None of the values below was calculated or measured; each is a machine-learned estimate of what the named method would yield. Some random noise has been added.

For Ge on La's site next to interstitial Ni in hexagonal La2O3 (P-3m1), ML-predicted DFT-HSE06 gives the complex binding energy (energy cost of separating the pair) for neutral pair from neutral constituents as 1.6 eV.
ML-predicted DFT-HSE06 binding energy (positive if they attract) (between neutral defects) for the V_Ga–Na_In pair in CuAu-I ordered In₀.₅Ga₀.₅As (chemically ordered alloy): 1.1 eV.
Turning to the Pt(i)–N(O) pair in rutile O2Sn (P4_2/mnm), the ML-predicted DFT-HSE06 binding energy (positive if they attract) (between neutral defects) amounts to 3.24 eV.
Turning to the complex formed by Pt incorporated on the Zn sublattice and Fe incorporated on the Zn sublattice in zinc-blende ZnS, the ML-predicted DFT-HSE06 binding energy of the complex (isolated defects minus complex) for neutral pair from neutral constituents amounts to 1.5 eV.
Density functional theory with ML-predicted DFT-HSE06 puts the pairing energy (neutral defects, positive = bound) for the Ti<sub>i</sub>-Zn<sub>i</sub> complex in cubic scandium oxide at 0.86 eV.
Going by ML-predicted DFT-HSE06, the binding energy (drop in energy from two distant neutral defects to one neutral pair) for an extra molybdenum atom on the monolayer next to antimony on the Se sublattice in 1L-MoSe2 should be about 0.83 eV.
The ML-predicted DFT-HSE06 functional places the binding energy Eb for neutral defects (> 0 is attractive) for B_C-Na_C in cubic diamond (C) at 2.48 eV.
The value we adopt for the ML-predicted DFT-HSE06 binding energy (positive if they attract) (between neutral defects) of the S–Be complex (S_O–Be_Al) in θ-aluminum oxide (C2/m, no. 12) is 1.79 eV.
Using ML-predicted DFT-HSE06, we find that the binding energy (energy released on pairing) for neutral defects for the (N_F–Mn_i) defect complex in fluorite calcium difluoride is about 6.6 eV.
